# Learned estimates of DFT results for materials that may not exist

- tetragonal InP5O14 [I4/m]: ML-r2SCAN energy of the next conduction band above the lowest one 0.76 eV
- monoclinic Ag4CdFe2SnO8 [P2/c]: ML-r2SCAN energy of the next conduction band above the lowest one 0.84 eV
- orthorhombic Cs3K2Na4Bi3Cl18 [Pbam]: ML-r2SCAN+rVV10 energy of the next conduction band above the lowest one 0.02 eV
- rhombohedral potassium hexafluoroprotactinate(V) [R-3]: ML-r2SCAN energy of the next conduction band above the lowest one 0.05 eV
- SrBiAgS3 [Cmcm]: ML-r2SCAN+rVV10 energy of the next conduction band above the lowest one 0.22 eV
- monoclinic Hf2Sb2Te6AsIr [C2/c]: ML-r2SCAN energy of the next conduction band above the lowest one 0.14 eV
- monoclinic Cs6Zr3CrBr6Cl15 [C2/c]: ML-r2SCAN+rVV10 energy of the next conduction band above the lowest one 0.02 eV
- monoclinic La2HgS4 [C2/m]: ML-r2SCAN+rVV10 energy of the next conduction band above the lowest one 0.38 eV
- tetragonal BaCa26(O2)27 [I4/mmm]: ML-r2SCAN energy of the next conduction band above the lowest one 0.07 eV
- monoclinic BiScIn2Se6 [P21/m]: ML-r2SCAN+rVV10 energy of the next conduction band above the lowest one 0.11 eV
- monoclinic PbHfBr6 [C2/m]: ML-r2SCAN+rVV10 energy of the next conduction band above the lowest one 0.16 eV
- Si15H14N2 [Fdd2]: ML-r2SCAN+rVV10 energy of the next conduction band above the lowest one 0.02 eV
- C15H11NO2 [P21]: ML-r2SCAN+rVV10 energy of the next conduction band above the lowest one 0.00 eV
- HgH6C14N14 [R-3c]: ML-r2SCAN+rVV10 energy of the next conduction band above the lowest one 0.01 eV
- orthorhombic RuBr2Cl2 [Cmmm]: ML-r2SCAN+rVV10 energy of the next conduction band above the lowest one 0.05 eV
- BiSmIn2S6 [P21/m]: ML-r2SCAN+rVV10 energy of the next conduction band above the lowest one 0.13 eV
- monoclinic Dy2Zn2CdSiS8 [Cm]: ML-r2SCAN energy of the next conduction band above the lowest one 0.25 eV
- Ag2SiS2 [P1]: ML-r2SCAN+rVV10 energy of the next conduction band above the lowest one 1.02 eV
- AcLaMo3O12 [F222]: ML-r2SCAN energy of the next conduction band above the lowest one 0.06 eV
- rhombohedral Sr8Bi3BSbAs3O24 [R-3]: ML-r2SCAN energy of the next conduction band above the lowest one 0.53 eV
- tetragonal FrGaO2 [I-42d]: ML-r2SCAN energy of the next conduction band above the lowest one 2.81 eV
- triclinic C13H16Cu [P-1]: ML-r2SCAN+rVV10 energy of the next conduction band above the lowest one 0.38 eV
- TiNb2O7 [Pa-3]: ML-r2SCAN energy of the next conduction band above the lowest one 0.02 eV
- monoclinic Cs3YS3 [C2/m]: ML-r2SCAN+rVV10 energy of the next conduction band above the lowest one 0.50 eV